Machine-learning estimates, not calculations

Compound	Theory	Remark	Result
NiSb(10-10) on a PrH2(111) substrate	ML-r2SCAN+rVV10	-	interface separation energy 1.42 J m⁻²
Pt(001)/β-gallia-type Ga2O3(010)	ML-r2SCAN+rVV10	this method failed a lab check: a work of adhesion's change between two substrates	work of interfacial separation per unit area 1.97 J m⁻²
YB2(10-10) on a Co2FeSi(111) substrate	ML-r2SCAN+rVV10	-	interface separation energy 6.28 J m⁻²
Pc Ag2ZnSiS4(010) on I4/mmm Bi2O2Te(101)	ML-r2SCAN+rVV10	-	interface separation energy 0.56 J m⁻²
Ni(001)/MoSi2(001)	ML-r2SCAN+rVV10	this method has passed no lab check, and failed one on pairs that react	work of interfacial separation per unit area 4.94 J m⁻²
ZrS(001) on a Gd3NbO7(100) substrate	ML-r2SCAN+rVV10	this method failed a lab check: work of separation	interface separation energy 0.9 J m⁻²
YbIn(100) on a VB2(10-12) substrate	ML-r2SCAN+rVV10	-	interface separation energy 3.01 J m⁻²
Pm-3n V3Ge(110) on P63/mmc La(0001)	ML-r2SCAN+rVV10	-	interface separation energy 3 J m⁻²
TbHg(100) on a ZnGeN2(100) substrate	ML-r2SCAN+rVV10	this method failed a lab check: work of separation	interface separation energy 2.94 J m⁻²
I4/mmm TiH2(101) on Pm-3m TmAu(110)	ML-r2SCAN+rVV10	-	interface separation energy 1.94 J m⁻²
CaGa4O7(20-1) on a PrBr3(10-10) substrate	ML-r2SCAN+rVV10	-	interface separation energy 0.52 J m⁻²
K(110) on SnO2(100) (rutile structure)	ML-r2SCAN+rVV10	this method failed a lab check: a work of adhesion's change between two substrates	work of interfacial separation per unit area 1.44 J m⁻²
TbHg(110) on an IrGe(001) substrate	ML-r2SCAN+rVV10	-	interface separation energy 2.84 J m⁻²
I-42m V3S(110) on Fm-3m Yb(111)	ML-r2SCAN+rVV10	-	interface separation energy 1.99 J m⁻²
Fm-3m BaS(100) on P3121 Te(10-10)	ML-r2SCAN+rVV10	-	interface separation energy 0.39 J m⁻²
rhombohedral LaAlO3(10-14) on a ScPdSb(110) substrate	ML-r2SCAN+rVV10	-	interface separation energy 1.4 J m⁻²
NbB(010) on a Mo(110) substrate	ML-r2SCAN+rVV10	-	interface separation energy 4.92 J m⁻²
K(110)/tetragonal zirconia-type HfO2(101)	ML-r2SCAN+rVV10	this method failed a lab check: a work of adhesion's change between two substrates	work of interfacial separation per unit area 0.67 J m⁻²
ZnSe(111)A on a KLaTe2(0001) substrate	ML-r2SCAN+rVV10	-	interface separation energy 0.23 J m⁻²
Pm-3m TbHg(111) on P42/mnm CoGa3(100)	ML-r2SCAN+rVV10	-	interface separation energy 2.62 J m⁻²
YRh2(110) on a Cu2SiS3(010) substrate	ML-r2SCAN+rVV10	this method failed a lab check: work of separation	interface separation energy 2.18 J m⁻²
CuInS2(110) on a BaSiN2(010) substrate	ML-r2SCAN+rVV10	-	interface separation energy 0.54 J m⁻²
Mo3B2(100) on a FeAl3Si2(100) substrate	ML-r2SCAN+rVV10	-	interface separation energy 4.06 J m⁻²
Pt2Si(101) on a TiSi2(021) [Cmcm] substrate	ML-r2SCAN+rVV10	-	interface separation energy 2.79 J m⁻²
ThTe(111) on an Al(111) substrate	ML-r2SCAN+rVV10	-	interface separation energy 2.07 J m⁻²
LaSeF(0001) on a CaSO4(100) substrate	ML-r2SCAN+rVV10	-	interface separation energy 0.48 J m⁻²
P4/mmm MnPt(001) on P63/mmc Ho(10-10)	ML-r2SCAN+rVV10	-	interface separation energy 3.51 J m⁻²
Sc(0001)/ZrSi(210)	ML-r2SCAN+rVV10	this method has passed no lab check, and failed one on pairs that react	work of interfacial separation per unit area 3.21 J m⁻²
P4/mmm PdHg(110) on Ccce AuSn4(001)	ML-r2SCAN+rVV10	-	interface separation energy 1.48 J m⁻²
TaGe2(10-10) on a LuPd(100) substrate	ML-r2SCAN+rVV10	-	interface separation energy 3.48 J m⁻²
Pnma PdGe(101) on Fd-3m C(100)	ML-r2SCAN+rVV10	this method failed a lab check: work of separation	interface separation energy 3.04 J m⁻²
Cu2ZnGeS4(001) on a KF(100) substrate	ML-r2SCAN+rVV10	-	interface separation energy 0.42 J m⁻²